{"compound": "(100) Rb₂TlYHF₅ surface", "space_group": "I4mm", "method": "ML-r2SCAN", "ionization energy [eV]": 5.47}
{"compound": "BiAtBr₄", "space_group": "P3̄", "method": "ML-r2SCAN+D4", "predicted band gap [eV]": 2.06}